Predictions of a model fitted to DFT for materials that may not exist

compound & space group & case & functional & remark & formation energy with Fermi level in mid gap [eV] \\
\hline
orthorhombic Cu$_4$K$_3$NbRb$_2$Te$_{12}$V$_2$ & No. 40 & $\mathrm{Mn_{Cu}}$ defect, under the most favorable growth conditions for the defect & ML-r2SCAN with HSE06 band edges & further charges may be stable & 0.46 \\